According to ML-r2SCAN with HSE06 band edges, substitutional Al on the Mg site in monoclinic barium magnesium disilicate (growth conditions giving the lowest defect formation energy) (remark: further charges may be stable) has a formation energy with Fermi level in mid gap of -1.25 eV.